Estimates, from a fitted model

For each compound: ML-estimated optical refractive index; ML-estimated Debye temperature [K]; ML-estimated band gap [eV]; ML-estimated enthalpy of formation from the elements [eV/atom]; ML-estimated highest Γ-point phonon frequency [cm⁻¹]
Ba₃Fe₂Si₃O₁₂ 1.8 425 2.93 -2.95 1024
NiO₀.₉₀₆₃S₀.₁₀₀₇ (P6̄m2, No. 187) 2.5 536 2.79 -1.19 533
Tl₂.₉₇Cu₀.₀₃AsSe₃ 3.4 104 1.31 -0.31 243
LiLu0.99Ho0.01F4 1.5 356 10.92 -4.02 493
BaNa₉TiSb₃O₁₅ 1.8 429 3.56 -2.16 735
Li₇In₃Se₈ (lithium indium selenide) 2.3 238 2.70 -1.11 376
MnO₂F 2.3 460 1.51 -1.85 831
La₂GaNbO₇ (lanthanum gallium niobium oxide) 2.1 421 3.74 -3.25 818
HAlRh₄O₈ 2.7 469 2.03 -1.40 1101
NaGd0.5Sm0.5O2 1.9 399 5.20 -3.02 519
LiHgCl₃(H₂O)₂ 1.7 190 4.22 -1.10 2538
(SiH₄)₂PdCl₄ 1.7 187 4.17 -0.45 2421
SrSm₂Se₂O₆ 2.0 316 3.72 -2.61 704
NaAlCr₂O₈ (sodium aluminum chromium oxide) 2.0 432 2.39 -2.10 993
Ca₄Mn₃N₃CO₁₅ 1.7 403 3.14 -1.89 1589
LiClO3 1.6 352 8.09 -0.78 997
AlSb₀.₅As₀.₅ 3.1 335 1.69 -0.41 366
TlNO₄ 1.8 191 3.64 -0.43 1401
Al₂Ca₃Pb₃O₁₂ (aluminum calcium lead oxide) 2.1 438 2.86 -2.37 719
Ag3Bi2P9O27 1.8 360 3.78 -2.05 1246
CrHgBa₂O₆ (chromium mercury barium oxide) 2.3 249 1.82 -2.20 892
Re₂H₆PtGeN₂O₁₀ 1.9 273 2.81 -1.10 2309
RbCuF₃ (rubidium copper fluoride) 1.6 303 3.24 -2.39 485
CuGa₀.₉₇In₀.₀₃Se₂ (copper gallium indium selenide) 2.9 262 1.64 -0.58 256